{"compound": "Rb2CoS2", "space_group": "Ibam, No. 72", "system": "at 300 K", "method": "ML-r2SCAN+rVV10", "lattice thermal conductivity [W/(m K)]": 1.5}
{"compound": "BaCu2SnTe4", "space_group": "P3_121, No. 152", "system": "at 300 K", "method": "ML-DFT-r2SCAN", "lattice thermal conductivity [W/(m K)]": 1.3}